Surrogate-model predictions

Imma Ca3GeO(110) on Fddd BaAu2P4(011) | ML-predicted r²SCAN+rVV10 | work of separation 1.8 J m⁻²
Ar (111) with an Ag2F (01-11) overlayer | ML-predicted r²SCAN+rVV10 (remark: this method failed a lab check: work of separation) | work of separation 0.18 J m⁻²
TiGa3 (001) with a Ru (10-10) overlayer | ML-predicted r²SCAN+rVV10 | work of separation 4.79 J m⁻²
Ir2P (110) with a Ti3B4 (001) overlayer | ML-predicted r²SCAN+rVV10 | work of separation 4.5 J m⁻²
NbC (100) with a ThSe (100) overlayer | ML-predicted r²SCAN+rVV10 | work of separation 1.54 J m⁻²
CuScO2 (10-10) with a tetragonal YSi2 (103) overlayer | ML-predicted r²SCAN+rVV10 (remark: this method failed a lab check: work of separation) | work of separation 0.89 J m⁻²
Al3Sc (111) on MnP-type PdSi (011) | ML-predicted r²SCAN+rVV10 (remark: this method has passed no lab check, and failed one on pairs that react) | work of separation 2.57 J m⁻²
SrZrN2 (10-14) with a Nb3Si2 (100) overlayer | ML-predicted r²SCAN+rVV10 (remark: this method failed a lab check: work of separation) | work of separation 2.36 J m⁻²
I-42d CdSnP2(110) on Cmcm AgCuS(010) | ML-predicted r²SCAN+rVV10 | work of separation 0.89 J m⁻²
Mg3Sb2 (0001) with a NaHF2 (11-20) overlayer | ML-predicted r²SCAN+rVV10 | work of separation 0.75 J m⁻²
CdO (100) with an YZn (100) overlayer | ML-predicted r²SCAN+rVV10 (remark: this method failed a lab check: work of separation) | work of separation 3.81 J m⁻²
Pd (100) with an Y2BiO2 (101) overlayer | ML-predicted r²SCAN+rVV10 | work of separation 2.14 J m⁻²
Ta (100) with a Pd2B (010) overlayer | ML-predicted r²SCAN+rVV10 | work of separation 4.42 J m⁻²
InGaP2 (001) [zincblende (100)] with a Pa (110) overlayer | ML-predicted r²SCAN+rVV10 (remark: this method failed a lab check: work of separation) | work of separation 2.87 J m⁻²
Cmcm TiSi2(021) on R-3c LaAlO3(10-14) | ML-predicted r²SCAN+rVV10 (remark: this method failed a lab check: work of separation) | work of separation 1.38 J m⁻²
Na (110) on rock salt-type NbC (001) | ML-predicted r²SCAN+rVV10 (remark: this method has passed no lab check, and failed one on pairs that react) | work of separation 0.93 J m⁻²
Bi2Ir2O7 (111) with a PtSe2 (0001) overlayer | ML-predicted r²SCAN+rVV10 | work of separation 1.19 J m⁻²
FeB (001) with a RuB2 (100) overlayer | ML-predicted r²SCAN+rVV10 | work of separation 3.43 J m⁻²
SrHBr (001) with a BaPbO3 (121) overlayer | ML-predicted r²SCAN+rVV10 | work of separation 0.5 J m⁻²
Ba4Sb2O (001) with a Ba2ZrO4 (001) overlayer | ML-predicted r²SCAN+rVV10 | work of separation 0.57 J m⁻²
BaAgSb (0001) with a Ta (110) overlayer | ML-predicted r²SCAN+rVV10 (remark: this method failed a lab check: work of separation) | work of separation 0.7 J m⁻²
Ru5Si3 (110) with a V3Sb (110) overlayer | ML-predicted r²SCAN+rVV10 | work of separation 5.93 J m⁻²
Pt (111) with a Pt3Ge (112) overlayer | ML-predicted r²SCAN+rVV10 | work of separation 3.27 J m⁻²
I-42m Cu2CdSiTe4(110) on I-42m Cu2CdGeTe4(110) | ML-predicted r²SCAN+rVV10 | work of separation 1.21 J m⁻²
Ce (001) on ZrO2-ended cubic perovskite-type BaZrO3 (001) | ML-predicted r²SCAN+rVV10 (remark: this method failed a lab check: a work of adhesion's change between two substrates) | work of separation 1.59 J m⁻²
AlSb (110) with a B6P (10-11) overlayer | ML-predicted r²SCAN+rVV10 | work of separation 1.9 J m⁻²
Pt2Si (101) with a LaGa2 (10-11) overlayer | ML-predicted r²SCAN+rVV10 | work of separation 2.51 J m⁻²
P4/mmm TiAl(001) on Aem2 Bi2TeO5(100) | ML-predicted r²SCAN+rVV10 (remark: this method failed a lab check: work of separation) | work of separation 3.93 J m⁻²
Fm-3m NiO(100) on Imma Zn2SnO4(010) [spinel (110)] | ML-predicted r²SCAN+rVV10 | work of separation 1.64 J m⁻²
CrB4 (001) with a Ti2GaC (0001) overlayer | ML-predicted r²SCAN+rVV10 | work of separation 4.82 J m⁻²
LiGa (111) with a Ni (111) overlayer | ML-predicted r²SCAN+rVV10 | work of separation 2.31 J m⁻²
YCu5 (10-10) with a FeAl3Si2 (110) overlayer | ML-predicted r²SCAN+rVV10 | work of separation 2.75 J m⁻²